Estimates for ideal, clean interfaces

F-43m SiGe (110) grown on P-3m1 CaCd2Sb2 (0001) by ML-estimated r2SCAN+rVV10 => W_sep 1.06 J/m²
I4/mmm TiH2(101) on Pna21 MgSiN2(100) by ML-estimated r2SCAN+rVV10 (remark: this method failed a lab check: work of separation) => W_sep 1.61 J/m²
R-3m RbHoSe2(0001) on P63mc ZnS(10-10) [4H polytype] by ML-estimated r2SCAN+rVV10 => W_sep 0.22 J/m²
Pm-3m VRh3 (110) grown on Fm-3m YB12 (110) by ML-estimated r2SCAN+rVV10 => W_sep 4.99 J/m²
P-6m2 MoC (10-10) grown on Pnma GeSe (100) by ML-estimated r2SCAN+rVV10 (remark: this method failed a lab check: work of separation) => W_sep 1.18 J/m²
Pm-3m SrMg (110) grown on P6/mmm YSi2 (11-20) by ML-estimated r2SCAN+rVV10 => W_sep 1.42 J/m²
Fm-3m TiN(100) on Pm-3m KZnF3(100) by ML-estimated r2SCAN+rVV10 (remark: this method failed a lab check: work of separation) => W_sep 1.64 J/m²
P213 CoSi(111) on R-3m PtTe(0001) by ML-estimated r2SCAN+rVV10 => W_sep 1.81 J/m²
Pm-3m LaMg (110) grown on Cmc21 Sr2Nb2O7 (010) by ML-estimated r2SCAN+rVV10 (remark: this method failed a lab check: work of separation) => W_sep 2.27 J/m²
Pm-3m HoMg (110) grown on P213 RhSi (110) by ML-estimated r2SCAN+rVV10 => W_sep 3.09 J/m²
CeO2 (110) with a Pt (001) overlayer by ML-estimated r2SCAN+rVV10 (remark: this method failed a lab check: a work of adhesion's change between two substrates) => W_sep 1.66 J/m²
P21/c MoO2(100) on Ibam SiSe2(100) by ML-estimated r2SCAN+rVV10 (remark: this method failed a lab check: work of separation) => W_sep 0.36 J/m²